Rough figures, taken from calculations and perturbed at random

Q: What does approximate r2SCAN give for diffusion of interstitial Ti in β-gallium(III) oxide (charge state +2) (remark: In r2SCAN a form with the displaced host atom further from the guest, or the host further rearranged, lies up to 0.2 eV below the lowest compact form; In r2SCAN, at the highest saddle, a mostly filled level lies 0.21 eV above the host's conduction edge, so with that method's gap the defect may not hold this charge there; The program warned of excitonic_instability at the lowest form or on the highest hop, so an electronic state may not be the lowest; At the highest saddle the closed shell isn't the lowest electronic state)?
A: The migration barrier (along [0 0 1]) is 1.27 eV.

Task: estimate the approximate HSE06 result for the Sr–Sr complex (Sr_Hf–Sr_Hf) in monoclinic hafnia (space group P2₁/c) (remark: the host may rearrange around Sr_Hf–Sr_Hf(-2); the host may rearrange around Sr_Hf(0)).
Answer: binding energy (positive if they attract) (Sr_Hf(-2) + Sr_Hf(0) → Sr_Hf–Sr_Hf(-2)) 1.06 eV